Surrogate-model predictions for possibly hypothetical materials (not calculations)

ML-r²SCAN+U run on SrFeAs2O7 (P-1), at 300 K finished: median speed (heat carriers) = 2.32 km/s
ML-GW (G0W0 from r²SCAN) run on trigonal BiCdInCl6 (bismuth cadmium indium chloride) (P-31c) finished: estimated band gap with spin-orbit coupling = 3.53 eV